Estimated by a model fitted to DFT

When a pair made of interstitial carbon and lithium substituting for boron in zinc-blende boron monoarsenide is calculated with ML-estimated HSE (remark: shallow levels aren't counted), the (2−/0) thermodynamic transition level above the valence band edge is 1.28 eV.
We ran ML-estimated HSE on Zr on Hf's site next to interstitial H in monoclinic HfO2 (P21/c) and found that its association energy (positive means attraction) for (Zr<sub>Hf</sub>-H<sub>i</sub>)′ formed from Zr<sub>Hf</sub><sup>×</sup> + H<sub>i</sub>′ is 0.11 eV.
When diffusion of interstitial potassium in fluorite-type calcium difluoride (+1 charge state) is calculated with ML-estimated r²SCAN, the migration barrier is 2.03 eV.
We ran ML-estimated r²SCAN on I migration by the interstitial mechanism in SiC (P63mc) (4H, charge -1) and found that its migration barrier is 1.27 eV.
We ran surrogate r²SCAN on diffusion of interstitial germanium in bixbyite yttrium sesquioxide (-2 charge state) and found that its migration barrier is 1.3 eV.
When Ag on Si's site next to S on Si's site in diamond cubic Si (Fd-3m) is calculated with ML-predicted HSE (remark: shallow levels aren't counted), the (1−/0) thermodynamic transition level above the valence band edge is 0.94 eV.
We ran estimated HSE on F on O's site next to interstitial Na in β-Ga2O3 (C2/m) (remark: shallow levels aren't counted) and found that its (0/2+) thermodynamic transition level above the valence band edge is 4.16 eV.
We ran surrogate HSE on a pair made of interstitial carbon and lithium substituting for copper in cuprite red copper oxide (remark: shallow levels aren't counted) and found that its (1+/2+) thermodynamic transition level below the conduction band edge is 1.63 eV.
When a pair made of interstitial nickel and tin on a lattice site in diamond-cubic germanium is calculated with ML-estimated HSE, the association energy (positive means attraction) for neutral defects is -0.03 eV.
When a pair made of antimony substituting for aluminum and fluorine substituting for oxygen in theta-aluminum(III) oxide is calculated with estimated HSE, the association energy (positive means attraction) for (F<sub>O</sub>-Sb<sub>Al</sub>)′ formed from F<sub>O</sub>′ + Sb<sub>Al</sub><sup>×</sup> is 2.47 eV.
We ran estimated HSE on diffusion of interstitial vanadium in monoclinic zirconium(IV) oxide (+1 charge state) and found that its migration barrier is 2.63 eV.
When a pair made of interstitial copper and interstitial copper in low quartz (silicon(IV) oxide) is calculated with ML-estimated HSE (remark: shallow levels aren't counted), the (0/2+) thermodynamic transition level above the valence band edge is 4.11 eV.
We ran surrogate r²SCAN on diffusion of interstitial carbon in zircon-type hafnium(IV) silicate (+2 charge state) and found that its migration barrier is 1.79 eV.
We ran surrogate HSE on a pair made of a native indium interstitial and molybdenum substituting for indium in zinc-blende indium monophosphide (F-43m) and found that its association energy (positive means attraction) for (Mo<sub>In</sub>-In<sub>i</sub>)<sup>×</sup> formed from Mo<sub>In</sub>′ + In<sub>i</sub><sup>•</sup> is 1.4 eV.
When a pair made of interstitial nickel and selenium substituting for oxygen in rutile germanium(IV) oxide (P4<sub>2</sub>/mnm) is calculated with estimated HSE, the association energy (positive means attraction) for (Se<sub>O</sub>-Ni<sub>i</sub>)<sup>•••</sup> formed from Se<sub>O</sub><sup>•</sup> + Ni<sub>i</sub><sup>••</sup> is -0.22 eV.
We ran ML-estimated HSE on a pair made of interstitial potassium and fluorine substituting for nitrogen in wurtzite gallium mononitride and found that its association energy (positive means attraction) for Fermi energy at the conduction band edge is 0.47 eV.
When a pair made of interstitial nickel and indium substituting for gallium in gallium(III) antimonide-I is calculated with estimated HSE, the association energy (positive means attraction) for (In<sub>Ga</sub>-Ni<sub>i</sub>)<sup>×</sup> formed from In<sub>Ga</sub><sup>×</sup> + Ni<sub>i</sub><sup>×</sup> is 0.03 eV.
We ran surrogate r²SCAN on diffusion of interstitial bismuth in rhombohedral yttrium oxide fluoride (+1 charge state) and found that its migration barrier is 1.51 eV.
We ran estimated HSE on a pair made of interstitial lithium and sodium substituting for silicon in zinc-blende Si<sub>0.5</sub>Ge<sub>0.5</sub> (ordered alloy) (remark: shallow levels aren't counted) and found that its (2−/1−) thermodynamic transition level above the valence band edge is 0.59 eV.
We ran ML-HSE on a pair made of tungsten substituting for zinc and magnesium substituting for gallium in InGaZnO<sub>4</sub> (indium gallium zinc oxide) (P2/m) (ordered alloy) and found that its association energy (positive means attraction) for Fermi energy at the conduction band edge is 0.43 eV.
We ran ML-estimated HSE on a pair made of silicon substituting for hafnium and carbon substituting for hafnium in ordered Hf<sub>0.5</sub>Zr<sub>0.5</sub>O<sub>2</sub> (Pc) (ordered alloy) and found that its association energy (positive means attraction) for (C<sub>Hf</sub>-Si<sub>Hf</sub>)<sup>••</sup> formed from C<sub>Hf</sub><sup>•</sup> + Si<sub>Hf</sub><sup>•</sup> is 1.09 eV.
When a pair made of interstitial vanadium and sodium substituting for titanium in tetragonal strontium titanium trioxide (I4/mcm) is calculated with ML-HSE, the association energy (positive means attraction) for (Na<sub>Ti</sub>-vanadium<sub>i</sub>)<sup>••</sup> formed from Na<sub>Ti</sub>′ + vanadium<sub>i</sub><sup>•••</sup> is 0.56 eV.
When a pair made of iron substituting for molybdenum and fluorine substituting for sulfur in 2H-moly disulfide is calculated with ML-predicted HSE, the association energy (positive means attraction) for Fermi energy at mid-gap is 0.07 eV.
We ran surrogate HSE on Ga on Cd's site next to Hf on Cd's site in zinc-blende CdTe (F-43m) and found that its association energy (positive means attraction) for (Ga<sub>Cd</sub>-Hf<sub>Cd</sub>)<sup>•••</sup> formed from Ga<sub>Cd</sub><sup>•</sup> + Hf<sub>Cd</sub><sup>••</sup> is -0.44 eV.